Surrogate-model predictions for possibly hypothetical materials

ML-r²SCAN run on TiMn₂Pt₅ (Immm) finished: estimated band-gap energy = 0.0 eV
ML-r²SCAN run on WRh₄ (I4/m) finished: estimated band-gap energy = 0.0 eV
ML-GGA-PBEsol run on Fe₃CoSi₄ (P3) finished: estimated band-gap energy = 0.0 eV
ML-r²SCAN run on Hf₃PdRhCuAl₃ (Pmma) finished: estimated band-gap energy = 0.0 eV
ML-r²SCAN run on NdBi₂S₄I (P4/mmm) (remark: 4f levels left out) finished: estimated band-gap energy = 1.3 eV
ML-r2SCAN+rVV10 run on InSnGe₂Sb₂ (P3̄m1) finished: estimated band-gap energy = 0.0 eV
ML-r²SCAN run on Sc₄RhIr₃ (I4/mmm) finished: estimated band-gap energy = 0.0 eV
ML-r2SCAN+rVV10 run on InSiAs (Cmc2₁) finished: estimated band-gap energy = 0.7 eV
ML-r²SCAN run on Pd₃Ni₃Zn₈ (Immm) finished: estimated band-gap energy = 0.0 eV
ML-r²SCAN run on TaWTe₄ (P4̄m2) finished: estimated band-gap energy = 0.0 eV
ML-r2SCAN+rVV10 run on CaYAuSe3 (Cmcm) finished: estimated band-gap energy = 1.5 eV
ML-r²SCAN run on CeGd₂Cu₄Si₇Rh₆ (P4/mmm) finished: estimated band-gap energy = 0.0 eV
ML-r²SCAN run on Mg₉Zn₂AgBi₂Ir₂ (I4/mmm) finished: estimated band-gap energy = 0.0 eV
ML-r²SCAN run on Mg₃Zn₄Cd₈O₁₅ (P3) finished: estimated band-gap energy = 0.6 eV
ML-r²SCAN run on Li₂Mg₂SiTe (Cc) finished: estimated band-gap energy = 1.2 eV
ML-r2SCAN+rVV10 run on Ga₄As₂Se₃ (P4₂/mcm) finished: estimated band-gap energy = 0.6 eV
ML-r²SCAN run on Zr₄AuSr₅ (C2/m) finished: estimated band-gap energy = 0.0 eV
ML-r²SCAN run on Hf2Ru5GaP2 (P4/mbm) finished: estimated band-gap energy = 0.0 eV
ML-r2SCAN+U run on ZrBiNi₂O₆ (R3) finished: estimated band-gap energy = 0.3 eV
ML-r²SCAN run on Fe2BeBa3 (Fd-3m) finished: estimated band-gap energy = 0.0 eV
ML-r²SCAN run on CaYSnMoO6 (P21) finished: estimated band-gap energy = 1.4 eV
ML-r²SCAN run on Ti6Al12Fe12Co (R-3) finished: estimated band-gap energy = 0.0 eV
ML-r2SCAN+rVV10 run on BaZn₅P₄ (P3̄m1) finished: estimated band-gap energy = 0.4 eV
ML-r²SCAN run on Al₃In₃Cu₆Si₃O₁₆ (P3̄m1) finished: estimated band-gap energy = 1.2 eV